A fitted model's guesses for real and hypothetical materials (not calculations)

We ran ML-r2SCAN on the (120) surface of InPdRu3Rh6 in Amm2 and found that its work function Φ is 4.80 eV.